Task: estimate the ML-HSE06 + SOC result for the junction between In0.8125Ga0.1875As0.8125Sb0.1875 and Al0.625In0.375As on a (001) In0.75Al0.25As substrate (remark: this method failed a lab check).
Answer: valence-band offset (In0.8125Ga0.1875As0.8125Sb0.1875 minus In0.375Al0.625As) 0.46 eV

Q: What does ML-HSE06 + SOC give for the junction between MgSe and ZnTe0.625S0.375 on a (001) GaSb substrate (remark: this method failed a lab check)?
A: The valence-band offset (MgSe minus ZnS0.375Te0.625) is -1.51 eV.

Task: estimate the ML-HSE06 + SOC result for the junction between Mg0.75Zn0.25S and MgS on a (001) Si0.03Ge0.97 substrate (remark: this method failed a lab check).
Answer: valence-band offset (Zn0.25Mg0.75S minus MgS) 0.32 eV

Q: What does ML-HSE06 + SOC give for the junction between Hg0.3125Zn0.6875S0.75Se0.25 and Zn0.625Cd0.375S0.8125Se0.1875 on a (110) ZnSe substrate (remark: this method failed a lab check)?
A: The valence-band offset (Hg0.3125Zn0.6875S0.75Se0.25 minus Zn0.625Cd0.375S0.8125Se0.1875) is 0.27 eV.